Estimates, from a fitted model

If I recall correctly, AsBi<sub>2</sub>Co (F-43m) has an ML-estimated a lattice parameter of 7.6 Å.